Calculated results with some random noise added

According to approximate HSE06, a single Li interstitial as a nearest neighbour of substitutional Cu on the Ga site in zinc-blende GaAs has a pair binding energy at total charge 0 of 0.92 eV. According to approximate r2SCAN, Ru_int carrying total charge +1 in BN (hexagonal, unpaired electrons: 1) (remark: If the spin changes on the way, to 3 unpaired electrons, the barrier in r2SCAN could be as low as 1.15 eV; If the spin changes on the way, to 3 unpaired electrons, the barrier in HSE06 could be as low as 1.23 eV) has a migration barrier (within the (0 0 1) plane) of 1.75 eV. According to approximate HSE06, B on C's site next to a vacancy of C in 4H-SiC (remark: at or just beyond a band edge in HSE06) has a E(-1/-2) − E_VBM of 3.06 eV. According to approximate HSE06, the Li_Al-Y_Al pair in wurtzite AlN (remark: the host may rearrange around Li_Al–Y_Al(+2)) has a binding energy with the Fermi level at the valence band's top of 1.32 eV. At the approximate HSE06 level, the F_O-Si_Zr complex in monoclinic ZrO2 [P21/c] shows a binding energy (positive if they attract) (between neutral defects) of 0.57 eV. According to approximate HSE06, a Ge_Y substitution beside an Al_Y substitution in bixbyite Y2O3 (remark: some electrons of Al_Y–Ge_Y(-3) may be the host's own; some electrons of Ge_Y(-3) may be the host's own) has a fixed-charge binding energy (q = -3) of 0.71 eV. According to approximate HSE06, Ca on Ga's site next to Zr on Ga's site in monoclinic Ga2O3 has a complex binding energy, Ca_Ga(-1) + Zr_Ga(+1) → Ca_Ga–Zr_Ga(0) of 0.83 eV. According to approximate r2SCAN, mobile interstitial Fe [+3] in Al2O3 [C2/m] (θ-phase, unpaired electrons: 5) has a migration enthalpy (along [0 1 0]) of 0.3 eV. According to approximate HSE06, Ca replacing a Hf atom beside Ba in place of one Hf atom in monoclinic HfO2 [P21/c] (remark: the host may rearrange around Ba_Hf–Ca_Hf(+1); a lower state of Ba_Hf–Ca_Hf(+1) may be missing; the host may rearrange around Ba_Hf–Ca_Hf(0)) has a transition level above valence band (+1/0) of 0.91 eV. At the approximate HSE06 level, the first-neighbour pair formed by N on the O sublattice and the F-on-O substitution in bixbyite In2O3 [Ia-3] shows a thermodynamic +1/0 level above the valence band of 1.54 eV. At the approximate HSE06 level, indium replacing a gallium atom paired with a vacancy on the gallium site in wurtzite GaN (remark: In_Ga–v_Ga can rearrange into a lower defect) shows a -2/-3 level below the conduction band minimum of 0.99 eV. At the approximate HSE06 level, a complex of silicon on the lanthanum site and an O_i interstitial in hexagonal La2O3 [P-3m1] shows a transition level above valence band (+2/+1) of 0.68 eV. According to approximate HSE06, S substituting for C and substitutional O on the C site on neighbouring sites in cubic diamond (C) (remark: O_C–S_C(0) has rearranged away from the named sites) has a pair binding energy (O_C(0) + S_C(0) → O_C–S_C(0)) of 5.74 eV. According to approximate HSE06, substitutional Ca on the La sublattice in rhombohedral LaAlO3 [R-3c] has a transition level above valence band (0/-1) of 0.35 eV. At the approximate HSE06 level, the 1NN complex of one Cu atom in an interstitial position with one C atom in place of a host O atom in alpha-quartz SiO2 shows a fixed-charge binding energy for C_O(0) + Cu_i(+1) → C_O–Cu_i(+1) of 0.77 eV. At the approximate r2SCAN level, interstitial fluorine diffusion in NiSi [Pnma] (orthorhombic) shows an activation energy for migration (along [0 1 0]) of 0.87 eV. According to approximate HSE06, Ga on Hf's site next to Ta on Hf's site in HfZrO4 [Pc] (an ordered alloy) has a stabilization energy of the pair in Ga_Hf(0) + Ta_Hf(+1) → Ga_Hf–Ta_Hf(+1) of 0.6 eV. At the approximate r2SCAN level, O_i in Pt (fcc) shows a migration enthalpy (in all three dimensions) of 1.97 eV. According to approximate HSE06, a nearest-neighbor pair of a vacant Mo site and Ta replacing a Mo atom in molybdenite (MoS2) [P63/mmc] has a location of ε(-1/-2) above the valence band edge of 0.68 eV. At the approximate HSE06 level, molybdenum on the tungsten site paired with oxygen on the selenium site in 2H-WSe2 [P63/mmc] shows a binding energy, neutral complex from neutral partners of 0.66 eV. According to approximate HSE06, a complex of F in place of one O atom and a Ga_Ge substitution in rutile GeO2 has a binding energy, neutral complex from neutral partners of 4.44 eV. At the approximate HSE06 level, interstitial H next to interstitial H in zircon-type HfSiO4 shows a neutral binding energy of 3.71 eV. At the approximate r2SCAN level, the -2 state of Ti on the In site paired with a In vacancy in InP (zinc-blende) shows a migration barrier (in all three dimensions) of 1.76 eV. According to approximate r2SCAN, the interstitial O atom in fcc Rh has a migration barrier (in all three dimensions) of 1.28 eV.